Estimates from a network trained on simulations for known or invented materials:

Compound & Space group & Theory & Static dielectric constant \\
\hline
triclinic Ac4La2LuAl2Fe3O18 & P-1, triclinic & ML-r2SCAN+U, with HSE06's ε∞ & 32.3 \\
cubic TaAg6Te4AsSe4 & P-43m, cubic & ML-r2SCAN and r2SCAN+rVV10 & 8.4 \\